Task: estimate the ML-r2SCAN result for Tl$_2$WSe$_4$ (C2).
Answer: effective mass of electrons 1.24 mₑ

Task: estimate the ML-r2SCAN result for ZnScGaO4 (P21/m).
Answer: effective mass of electrons 0.40 mₑ